Estimates from a network trained on simulations for possibly hypothetical materials (not simulated directly):

At the ML-r²SCAN level, Cu6P3TeS2 (C2/m) shows a λ at the reflectance dip of 464 nm.
According to ML-r²SCAN, Ba2Pt3AlGa4 (P-4m2) has a cohesion energy calculated with SO coupling of 4.2 eV/atom.